Approximate values: calculated results with some random noise added.

Within the approximate DFT (r2SCAN) approximation, the ΔE$_{seg}$ (Si$_{0.25}$Ge$_{0.75}$ bulk → interface) for substitutional Bi on Ge or Si sites at the Ge/Si$_{0.25}$Ge$_{0.75}$(001) interface (at a coverage of 0.79 × 10¹⁴ atoms cm⁻²) (remark: the alloy is an ordered stand-in) takes the value 0.04 eV.
Going by approximate hybrid DFT (HSE06), the interfacial segregation energy (Si bulk reference) for a substitutional In impurity (Ge or Si site) at the Si$_{0.5}$Ge$_{0.5}$-on-Si(001) interface (at a coverage of 1.69 × 10¹⁴ atoms cm⁻²) (remark: the alloy is an ordered stand-in) should be -0.33 eV.
Note that the approximate DFT (r2SCAN) ΔE$_{seg}$ (Si$_{0.75}$Ge$_{0.25}$ bulk → interface) for Tl substituting for Ge or Si at the Si/Si$_{0.75}$Ge$_{0.25}$(001) interface (at a coverage of 0.83 × 10¹⁴ atoms cm⁻²) (remark: the alloy is an ordered stand-in) is 0.00 eV.
For an interstitial bromine impurity at the film-substrate interface of GaP on Si(001) (at a coverage of 0.84 × 10¹⁴ atoms cm⁻²), the approximate DFT (r2SCAN) interfacial segregation energy (Si bulk reference) is 0.37 eV.
